Surrogate-model predictions (not first-principles results):

LiLuSeS [R3m] by ML-r2SCAN meta-GGA => net magnetic moment μ 0.00 Bohr magnetons per atom
CuPbBr4 [P21/c] by ML-r2SCAN+rVV10 => net magnetic moment μ 0.00 Bohr magnetons per atom
La6TbY2Nb3O18 [P-4m2] by ML-r2SCAN+U (remark: 4f moments left out) => net magnetic moment μ 0.00 Bohr magnetons per atom
SSrHgSn [P4/nmm] by ML-r2SCANh => net magnetic moment μ 0.00 Bohr magnetons per atom